EuThSi2O7 [C2] by ML-r2SCAN -> mean longitudinal polar phonon 51.9 meV
IP4N7 [Pnma] by ML-r2SCAN -> mean longitudinal polar phonon 89.1 meV
ordered Mg0.25Zn0.75Se [I-42m] by ML-r2SCAN -> mean longitudinal polar phonon 32.6 meV
Sn2(SeO3)F2 [C2/m] by ML-r2SCAN -> mean longitudinal polar phonon 37.5 meV
RbBaPS4 [Cccm] by ML-r2SCAN+rVV10 and r2SCAN -> mean longitudinal polar phonon 20.7 meV
PrMo2S7F [P2/c] by ML-r2SCAN -> mean longitudinal polar phonon 28.7 meV
Sr3Si2GeO9 [P-1] by ML-r2SCAN -> mean longitudinal polar phonon 51.7 meV
Ba2YbTaO6 [P21/m] by ML-r2SCAN -> mean longitudinal polar phonon 58.5 meV
SrYCuSe2S [Cmcm] by ML-r2SCAN -> mean longitudinal polar phonon 27.7 meV
boron subarsenide (B6As) by ML-r2SCAN -> mean longitudinal polar phonon 70.0 meV
Sr9O2F14 [P-3] by ML-r2SCAN -> mean longitudinal polar phonon 46.9 meV
SnTe2 [Fd-3m] by ML-r2SCAN -> mean longitudinal polar phonon 17.7 meV
K7P3 [P-1] by ML-r2SCAN+rVV10 and r2SCAN -> mean longitudinal polar phonon 20.6 meV
NiFe2(SeO3)4 [P-1] by ML-r2SCAN -> mean longitudinal polar phonon 62.3 meV
ordered ReSe0.5S1.5 [P-1] by ML-r2SCAN -> mean longitudinal polar phonon 35.9 meV
ZnHf(BO3)2 [R-3] by ML-r2SCAN -> mean longitudinal polar phonon 67.2 meV
InAl4Sb5 [Imm2] by ML-r2SCAN+rVV10 and r2SCAN -> mean longitudinal polar phonon 32.8 meV
Ba4Li2P5 [P321] by ML-r2SCAN -> mean longitudinal polar phonon 27.1 meV
Ge3Te6AsP [Cm] by ML-r2SCAN+rVV10 and r2SCAN -> mean longitudinal polar phonon 16.1 meV
La3Ge6N11 [P4bm] by ML-r2SCAN -> mean longitudinal polar phonon 54.4 meV
CaCuScSe3 [P21/m] by ML-r2SCAN -> mean longitudinal polar phonon 29.4 meV
CdAlSbSe [P-62m] by ML-r2SCAN -> mean longitudinal polar phonon 26.8 meV
ReCl3 [R-3m] by ML-r2SCAN+rVV10 and r2SCAN -> mean longitudinal polar phonon 27.6 meV
LiAlS2 [I-42d] by ML-r2SCAN+rVV10 and r2SCAN -> mean longitudinal polar phonon 61.1 meV